At the ML-r²SCAN level, glassy Al17S83 (at.%) (remark: a learned potential made the glass) shows a dielectric constant κ (static) of 5.94. At the ML-r²SCAN level, glassy (Ta2O5)0.72(Y2O3)0.28 (remark: a learned potential made the glass) shows a dielectric constant κ (static) of 18.7. According to ML-r²SCAN, glassy (ZrO2)0.876(P2O5)0.124 (remark: a learned potential made the glass) has a dielectric constant κ (static) of 17.4. According to ML-r²SCAN, amorphous Nb80Si20 oxide (remark: a learned potential made the glass) has a dielectric constant κ (static) of 17.2.